Wherever a method is named below, the value is a machine-learned estimate of what it would give, not a calculation or measurement. Some random noise has been added.

In the case of the Sb_Ge substitutional defect located at the Ge(110)/LaGe boundary (remark: an idealized interface), the dopant segregation energy (positive if the dopant prefers the semiconductor interior to every interface site) from estimated r²SCAN is -1.3 eV.
Property: binding energy (positive if they attract) (between neutral defects); system: a vacancy of Se next to interstitial Cr in zinc-blende ZnSe (F-43m); estimated HSE value: 1.9 eV.
Estimated r²SCAN work of separation (relaxed, with the impurity staying on whichever surface gives the lower energy) for Ag(001) deposited over a sheet density of 2.7e14 Cr atoms per cm² on rock salt-structured TiC(001) (remark: not checked against measurements): 1.4 J m⁻².
Turning to Cd(0001) deposited over 1.3e15 C atoms per square centimetre on ZrO₂(111) (baddeleyite type) (remark: this method failed a lab check: a work of adhesion's change between two substrates), the estimated r2SCAN+rVV10 work of separation after relaxation amounts to 0.55 J m⁻².
In the estimated HSE description of interstitial Fe added to a vacant site bordered by three Bi in substitutional positions in Ge, the interstitial trapping energy (energy before capture minus energy after, neutral charge states throughout) is about 1.27 eV.
Question: For interstitial Ti next to interstitial Zn in rutile TiO2 (P42/mnm), what is the binding energy (positive if they attract) (between neutral defects) in estimated HSE? Answer: about -1.0 eV.
The value we adopt for the estimated HSE binding energy E_b (isolated defects minus complex) for neutral pair from neutral constituents of a pair made of F replacing Ge and an interstitial W atom in zinc-blende Si₀.₅Ge₀.₅ (ordered arrangement of the alloy atoms) is 2.4 eV.
For Ba on Ge's site next to interstitial Zr in zinc-blende SiGe (F-43m, an ordered alloy), the binding energy E_b (neutral pair from neutral constituents, positive = bound) expected from estimated HSE is about 2.65 eV.
[estimated HSE] The pair binding energy (positive means attraction) for neutral defects for the (In_Si + Mn_i) complex in zinc-blende SiGe (ordered alloy structure) is 1.22 eV.
If estimated HSE is used for a Cl dopant on an O site next to a Pd dopant on a La site in rhombohedral AlLaO$_{3}$, the resulting pair binding energy (energy cost of separating the pair) for neutral defects is about 2.5 eV.
